Surrogate-model predictions

Q: What does ML-r2SCAN+rVV10 give for hexagonal Ti(0001)/orthorhombic YGe(010)?
A: The ideal work of separation (W_sep) is 3.2 J/m2.

Q: What does ML-r2SCAN+rVV10 give for hexagonal Ti5Si3(10-10)/orthorhombic Gd3NbO7(010) (remark: this method failed a lab check: work of separation)?
A: The ideal work of separation (W_sep) is 1.6 J/m2.

Q: What does ML-r2SCAN+rVV10 give for the Y(0001)/WSi2(001) (molybdenum disilicide structure) interface (remark: this method has passed no lab check, and failed one on pairs that react)?
A: The separation work is 3.9 J/m2.

Task: estimate the ML-r2SCAN+rVV10 result for rhombohedral B6As(0001)/cubic Ge(111).
Answer: ideal work of separation (W_sep) 2.5 J/m2

Task: estimate the ML-r2SCAN+rVV10 result for cubic LaH2(111)/cubic Mg2Si(111) (remark: this method failed a lab check: work of separation).
Answer: ideal work of separation (W_sep) 1 J/m2

Q: What does ML-r2SCAN+rVV10 give for cubic Ag(100)/cubic HfIr3(111)?
A: The ideal work of separation (W_sep) is 3 J/m2.

Task: estimate the ML-r2SCAN+rVV10 result for hexagonal Ho(10-10)/orthorhombic Al4CO4(010) (remark: this method failed a lab check: work of separation).
Answer: ideal work of separation (W_sep) 2.1 J/m2

Task: estimate the ML-r2SCAN+rVV10 result for trigonal Mg3Sb2(10-11)/cubic ZnTe(100).
Answer: ideal work of separation (W_sep) 0.6 J/m2